Estimates, from a fitted model

Columns: ML-estimated mean atomic volume [Å³/atom]; ML-estimated melting point [K]
YSrCo3.38Mn0.62O7 = 12.60 1759
Cu3AlTe4Cl = 25.7 927
K2MoAsAuO8 = 16.23 972
Sr(CuTe)2 = 24.7 1340
RbEuSiO4 (space group P212121, #19) = 14.97 1642
BaSbAsS4 = 26.8 944
Te6FeAs2 = 27.2 736
Sr2Zn3Br2O4 = 18.89 1429
GdB2O2 = 11.28 2087
HoBr2Te2 = 33.0 1056
NaNdAs2H2TmO7 = 13.23 1171
Ca3Ta0.01Sb0.99N0.92O0.06 = 22.8 1867
GdRhSi = 18.31 1893
Al2Se2Cl7 = 28.6 373
Cu0.08Ba0.92Br2O7H2 (space group C2/c, #15) = 14.35 638
C4N5Se3F3 = 16.44 364
Ca6BeCo3Mo3O19 = 11.26 1711
H3NAu (space group I4/mcm) = 10.94 467
Nb4Fe7Si5 = 12.81 1937
Sm4SiI6 = 36.9 1211
CrH6V2NO2F2 = 8.91 924
Sr13Si6As22Ge8 = 25.6 1343
ZnSn2S6 = 22.3 995
DyNO4 (space group I41/amd, #141) = 12.14 1257
Si7K5Cl5OTi = 24.8 901
GdY (space group Cmcm, #63) = 32.6 1497
Ba6ZnGe3S13 = 26.5 1494
H6CuNa4O4 = 11.01 623
Ga2MoO6 (space group P212121) = 10.97 1413
RbNdV4O12 = 15.20 1289
K2Pr3B3Ni12C2 = 13.69 1429
Ca2B5O9F = 10.36 1454